Within ML-r²SCAN, quasi-harmonic to first order, hexagonal P5Sn3B (P6_3/mcm, No. 193) is found to have a mean linear thermal expansion coefficient at 300 K from r2SCAN of 9.5 10⁻⁶/K. Within ML-r2SCAN, a (10-14) slab of rhombohedral In7Cr (R-3m, No. 166) is found to have a work function of 3.98 eV. Within ML-r²SCAN+rVV10 with HSE06 band edges, Fm-3m Fe3Si(111) on F-43m GaN(100) (remark: this method failed a lab check) is found to have a Schottky barrier to the conduction band of 1.03 eV. Within ML-r2SCAN, cubic CsAg5Te4 (P-43m, No. 215) is found to have a shear modulus of 7.8 GPa. Within ML-r²SCAN with HSE06 band edges, nitrogen at the oxygen position (NO) in cubic Mg6HfO8 (Fm-3m, No. 225) (remark: further charges may be stable) is found to have an ε(+/0) − Ev of 1.27 eV. Within ML-r2SCAN, the Sn impurity in Ti at T = 700 K is found to have a ΔG_seg (bulk → GB) of -0.23 eV. P-3m1 Mg3Sb2(0001) on Pnma GeSe(100) was studied in ML-r²SCAN+rVV10 (remark: this method failed a lab check), where its work per unit area to separate the interface into two free surfaces equals 0.58 J/m2. Within ML-HSE06, cubic Li3LaGe2Ta2O12 (Pn-3, No. 201) is found to have an electronic dielectric constant of 4.18. Within ML-r²SCAN+rVV10, a (010) slab of orthorhombic Ca4Au (Cmce, No. 64) is found to have a work function of 2.83 eV. monoclinic La10TaNb9S40 (C2, No. 5) was studied in ML-r2SCAN, where its low-frequency dielectric constant equals 23.4. Within ML-r²SCAN with HSE06 band edges, a Ti3Pt5/AlGaN2(000-1) Schottky contact (remark: this method failed a lab check) is found to have a Schottky barrier to the conduction band of 2.01 eV. a NbRh/CdSe(10-10) Schottky contact was studied in ML-r²SCAN with HSE06 band edges (remark: this method failed a lab check), where its Schottky barrier to the conduction band equals -0.13 eV. amorphous Sr0.8B0.2O1.1 on In2AsP was studied in ML-r²SCAN with hybrid band edges (remark: a learned potential made the glass; this method failed a lab check), where its conduction band offset (CBO, barrier for electrons) equals 2.49 eV. amorphous Si69Ti17Al14 oxide was studied in ML-r²SCAN with HSE06's shift (remark: a learned potential made the glass; this method failed a lab check), where its estimated optical band gap (Tauc) equals 4.70 eV. anti-Ruddlesden-Popper Ca4P2O was studied in ML-GW (G0W0 from r²SCAN), where its estimated VBM–CBM gap equals 2.64 eV. Within ML-r2SCAN, melt-quenched amorphous CoWB (atomic ratio Co:W:B = 43:13:44) (remark: a learned potential made the glass) is found to have an E_form of -0.03 eV/atom. A (011) slab of orthorhombic CsFeO2 (from the bulk band edges) was studied in ML-HSE06, where its E_vac − E_VBM equals 4.77 eV. CaSi2 on AlSb(110) was studied in ML-r2SCAN, where its interface energy equals -0.04 J/m2. Within ML-r²SCAN with HSE06 band edges, hydrogen at an interstitial site (H(i)) in rhombohedral Cu3NbTeSe3 (R3m, No. 160) (remark: further charges may be stable) is found to have an ε(0/-) − Ev of 1.13 eV. orthorhombic Zr12FeCo6Ni2Ru3 (Pca2_1, No. 29) was studied in ML-r2SCAN, where its ΔHf equals -0.37 eV/atom. Within ML-r²SCAN+rVV10 with HSE06 band edges, nitrogen at the selenium position (NSe) in triclinic RuW2Se4 (P-1, No. 2) (remark: further charges may be stable) is found to have an ε(0/-) − Ev of 0.32 eV. Within ML-r²SCAN+rVV10, melt-quenched amorphous Hf–Zr–Ba–O (17.3 at.% Hf, 12 at.% Zr, 6 at.% Ba and 64.7 at.% O) (remark: a learned potential made the glass) is found to have an E-modulus of 110 GPa. a HfN(100) contact to 1L-PtS2 was studied in ML-r²SCAN+rVV10 with HSE06 band edges (remark: this method failed a lab check), where its Schottky barrier to the conduction band equals 1.04 eV. Within an ML model of a dielectric-dependent hybrid + spin-orbit coupling, β-Al0.5In0.25Ga1.25O3/β-In0.5Ga1.5O3 on β-Ga2O3(−201) (remark: this method failed a lab check) is found to have an electron barrier from the first layer into the second layer of -0.44 eV. Within ML-r²SCAN+rVV10, CoSi(111) (P2_13)/HfZrO4(10-2) (P2_1) [ferroelectric hafnia (210)] (remark: this method failed a lab check) is found to have a work per unit area to separate the interface into two free surfaces of 1.87 J/m2. Na2HfSeO6 (R-3) was studied in ML-r2SCAN, where its hole effective mass mh* equals 3.05 mₑ. Within ML-r²SCAN+rVV10, Fd-3m Si(111) on Pmn21 Cu3AsS4(010) (remark: this method failed a lab check) is found to have a work per unit area to separate the interface into two free surfaces of 2.03 J/m2. Within ML-r2SCAN, the (102) surface of MgTiPd2 (P4/mmm) is found to have a work function of 4.14 eV. Within ML-r2SCAN, rhombohedral MgSeO4·2H2O (R3, No. 146) is found to have a ΔHf of -1.28 eV/atom. Within ML-r²SCAN with HSE06's shift, melt-quenched amorphous La–Ta–Hf–O (15.9 at.% La, 12.9 at.% Ta, 5.1 at.% Hf and 66.2 at.% O) (remark: a learned potential made the glass; this method failed a lab check) is found to have an estimated optical band gap (Tauc) of 5.11 eV. Au(111) on top of WC-terminated W2C(110) was studied in ML-r²SCAN+rVV10 (remark: this method failed a lab check), where its reversible work per unit area to separate the interface into two free surfaces equals 2.93 J/m2. Within ML-HSE06 + spin-orbit coupling, In0.9375Ga0.0625As/Al0.5625Ga0.4375Sb on GaAs0.25Sb0.75(001) (remark: this method failed a lab check) is found to have a hole barrier from the first layer into the second layer of -0.46 eV.